ML-r2SCAN+rVV10 gives a Co(0001) contact to single-layer MoS2 a unrelaxed work of separation of 1.32 J/m². ML-r2SCAN+rVV10 gives monolayer GaTe on W(111) a unrelaxed work of separation of 3.29 J/m². ML-r2SCAN+rVV10 gives a Sb(01-12) contact to single-layer WSSe (S side down) a unrelaxed work of separation of 0.35 J/m². ML-r2SCAN+rVV10 gives a PdTe2 contact to single-layer α-In2Se3 (tetrahedral In down) a unrelaxed work of separation of 0.28 J/m². ML-r2SCAN+rVV10 predicts that a Pt(111) contact to single-layer ZrSe3 has a unrelaxed work of separation of 1.73 J/m². ML-r2SCAN+rVV10 gives monolayer BiOI on AuAl2(111) a unrelaxed work of separation of 0.34 J/m². ML-r2SCAN+rVV10 predicts that a VSe2 contact to single-layer PdSe2 has a unrelaxed work of separation of 0.29 J/m². ML-r2SCAN+rVV10 predicts that monolayer PbI2 on RhTe2 has a unrelaxed work of separation of 0.21 J/m².